## (102)-oriented tetragonal Be₁₅MoS₁₆ surface in I4̄2m
ML-r2SCAN+rVV10 results
ionisation energy: 5.21 eV

## Tl(0001)/sinoite-structured Si₂N₂O(010)
ML-r2SCAN+rVV10 with HSE06 band edges results
Ec − EF at the interface: 4.14 eV

## TaBO₄(100)/Te₂SO₇(010) junction
ML-r2SCAN+rVV10 with HSE06 band edges results
band offset VBM(TaBO₄) − VBM(Te₂SO₇): 1.41 eV

## MgO(100)/MnTiO₃(011̄2) junction
ML-r2SCAN+rVV10 with HSE06 band edges results
band offset VBM(MgO) − VBM(MnTiO₃): -1.66 eV

## amorphous Ge28Sb11Sc16Se45
ML-r2SCAN+D3 results
remark: a learned potential made the glass
formation energy: -0.47 eV atom⁻¹

## (101)-oriented tetragonal CaP₃ surface in P4̄2₁m
ML-r2SCAN results
ionisation energy: 3.95 eV

## melt-quenched amorphous Ta₀.₃₅Nb₀.₃₁Hf₀.₂₂Ge₀.₁₂O₂.₃₃
ML-r2SCAN results
remark: a learned potential made the glass
total dielectric constant (electronic + ionic): 16.9

## 3C-SiC(110)–SrVO₃ interface
ML-r2SCAN results
interfacial energy γ: -0.84 J m-2

## CoSi₂(110) contact to single-layer h-BN
ML-r2SCAN+rVV10 results
Wad (unrelaxed): 0.32 J m-2

## trigonal InMoS₇ScW in P3
ML-r2SCAN results
electronic dielectric permittivity εel (r2SCAN meta-GGA): 9.6

## hexagonal Cu₃Sn₂ in P6₃/mmc, neutral V(Cu), μ_Cu at the Cu-rich limit
ML-r2SCAN results
defect formation enthalpy ΔHf: 0.31 eV

## Sn solute in hcp Co at 600 K
ML-r2SCAN results
grain boundary segregation free energy: -0.56 eV

## MgS/In0.75Al0.25P on InP(001)
ML-HSE06 + spin-orbit coupling results
remark: this method failed a lab check
band offset CBM(In₀.₇₅Al₀.₂₅P) − CBM(MgS): -0.58 eV

## triclinic C₈H₁₇NO₈ in P1̄
ML-r2SCAN+rVV10 results
electron band mass: 9.3 m_0

## Ca6N3ClF2 in P-3m1
ML-HSE06 results
predicted energy band gap: 3.26 eV

## Pm-3m YMg(100) on Cm B4C(010)
ML-r2SCAN+rVV10 with HSE06 band edges results
remark: this method failed a lab check
Ec − EF at the interface: 2.14 eV

## triclinic Nd₄O₁₂Si₃ in P1, N(Si)
ML-HSE06 results
remark: further charges may be stable; 4f levels left out
(+/0) defect level above the top of the valence band: 2.44 eV

## TmZn5 in P63/mmc
ML-PBEsol + spin-orbit coupling results
room-temperature resistivity: 18.5 μΩ-cm

## (101)-oriented tetragonal CaF₈Li₂Pb surface in I4̄, from the bulk band edges
ML-HSE06 results
ionisation energy: 10.39 eV

## monoclinic Ba₂ClInNa₇O₉V in P2₁
ML-HSE06 results
predicted energy band gap: 3.87 eV

## PdCu in R-3m, (01-15) surface
ML-RPBE results
RPBE ΔE_ads(*O): 1.10 eV

## c-BN(001)–Y₅Ge₃ interface
ML-r2SCAN with HSE06 band edges results
remark: this method failed a lab check
Ec − EF at the interface: 3.31 eV

## melt-quenched amorphous Ga₀.₅₆W₀.₂₃Ge₀.₂₁O₁.₉₅
ML-r2SCAN+rVV10 results
remark: a learned potential made the glass
formation energy: -1.98 eV atom⁻¹

## (001)-oriented orthorhombic CoMnNb surface in Imma
ML-r2SCAN results
work function Φ: 4.14 eV

## monoclinic Ba₂LiO₆W in P2₁/c
ML-HSE06 results
predicted energy band gap: 0.00 eV

## Al in Fm-3m, dilute Ti solute
ML-r2SCAN results
solution energy relative to the elemental solute: -1.15 eV

## KEu2Ta2Br8Cl5 in C2/m
ML-HSE06 results
predicted energy band gap: 1.38 eV

## (031)-oriented orthorhombic Ge₃RhZn₂ surface in Pnma
ML-r2SCAN results
F adsorption energy (r2SCAN): -1.00 eV

## SrAl2Si2 in Pnma, (001) surface
an ML model of the study of adsorption in HSE06 (starting from r2SCAN's structures) results
HSE06 adsorption energy of OH: -1.48 eV

## CdS(0001̄)–VPt interface
ML-r2SCAN results
interfacial energy γ: 0.67 J m-2

## Sc3Fe2PtGe3 in I41/a
ML-r2SCAN results
predicted energy band gap: 0.00 eV

## GaAlSeS in P63mc, Cr on Se's site
ML-DD-RSH-CAM results
remark: further charges may be stable
(0/−) defect level above the top of the valence band: 1.23 eV